compound	theory	remark	unrelaxed work of separation [J/m²]
Rh$_3$Ta–ZrO$_2$ interface	ML-r²SCAN	a learned potential made the glass	2.26
Pb$_3$Pt–ZrO$_2$ interface	ML-r²SCAN	a learned potential made the glass	0.23
crystalline Re$_3$Ti–HfO$_2$ interface, with 4.5 interfacial O atoms per nm²	ML-r²SCAN	a learned potential made the glass	3.16
HfLa–SiO$_2$ interface	ML-r²SCAN	a learned potential made the glass	2.49
crystalline Ag$_3$Cu–Al$_2$O$_3$ interface	ML-r²SCAN	a learned potential made the glass	0.59
crystalline W$_3$AlN$_4$–HfO$_2$ interface	ML-r²SCAN	a learned potential made the glass	2.11
crystalline Zr$_3$TiC$_4$–Al$_2$O$_3$ interface	ML-r²SCAN	a learned potential made the glass	1.91
Hf3Ni on amorphous Al2O3	ML-r²SCAN	a learned potential made the glass	3.68
Ag$_3$Ti–HfSiO$_4$ interface	ML-r²SCAN	a learned potential made the glass	0.83
CrTi–Al$_2$O$_3$ interface	ML-r²SCAN	a learned potential made the glass	3.62
crystalline AlBeN$_2$–ZrO$_2$ interface	ML-r²SCAN	a learned potential made the glass	3.42
ScY–Al$_2$O$_3$ interface	ML-r²SCAN	a learned potential made the glass	4.36
crystalline Hf3VN4 on amorphous HfSiO4 with 2 O/nm² between them	ML-r²SCAN	a learned potential made the glass	3.04
crystalline ScVN$_2$–HfO$_2$ interface, with 4.5 interfacial O atoms per nm²	ML-r²SCAN	a learned potential made the glass	4.36
Ta$_3$In–SiO$_2$ interface	ML-r²SCAN	a learned potential made the glass	0.70
largely disordered ZrAu–Al$_2$O$_3$ interface, with 4.5 interfacial O atoms per nm²	ML-r²SCAN	a learned potential made the glass	3.33
largely disordered LaW–Al$_2$O$_3$ interface, with 7 interfacial O atoms per nm²	ML-r²SCAN	a learned potential made the glass	2.69
AuCo–HfO$_2$ interface, with 7 interfacial O atoms per nm²	ML-r²SCAN	a learned potential made the glass	2.61
Mo$_3$La–Al$_2$O$_3$ interface	ML-r²SCAN	a learned potential made the glass	2.32
crystalline WYN$_2$–Al$_2$O$_3$ interface	ML-r²SCAN	a learned potential made the glass	1.85
crystalline Ti$_3$ZrN$_4$–HfO$_2$ interface	ML-r²SCAN	a learned potential made the glass	1.89
Nb$_3$V–SiO$_2$ interface	ML-r²SCAN	a learned potential made the glass	2.34
HfTi–HfO$_2$ interface, with 2 interfacial O atoms per nm²	ML-r²SCAN	a learned potential made the glass	4.01
RhOs on amorphous Al2O3	ML-r²SCAN	a learned potential made the glass	1.48